A fitted model's guesses for materials that may not exist

ML-HSE06 + spin-orbit coupling gives In0.25Ga0.75Sb/In0.875Ga0.125As on InAs(001) (remark: this method failed a lab check) a hole barrier from the first layer into the second of 0.7 eV.
ML-r²SCAN+rVV10 with HSE06 band edges gives Al_Ge in Ge1 S7 Sb4 (P2₁/m) (in the growth that favours it most) (remark: further charges may be stable) a formation energy with Fermi level in mid gap of 0.8 eV.
ML-DD-RSH-CAM predicts that P on Si's site in Cu2SiSe3 (Cc) (remark: further charges may be stable) has a transition level above valence band (+1/0) of 0.4 eV.
ML-r²SCAN on a learned potential's paths gives Ni migration by the vacancy mechanism in NiTiO3 (P4mm) (charge: 2, path: the easiest) a migration barrier of 1.4 eV.
ML-r2SCAN predicts that Ca1 In12 Pt5 Sr5 Y1(0001) (R3̄) has a work function of 3.2 eV.
ML-HSE06 predicts that the (110) surface of SCoSb (F-43m) (from the bulk band edges) has an ionization potential of 5.2 eV.
ML-r²SCAN+rVV10 predicts that P6₃/mmc MoSe₂(0001) on top of I4̄ Cu₂ZnSnS₄(001) (remark: this method failed a lab check) has a work of separation of 0.5 J/m².
ML-r²SCAN+rVV10 predicts that As2 Si1 Zn1(1 1 0) (P4̄2c) (from the bulk band edges) has an ionization potential of 5.0 eV.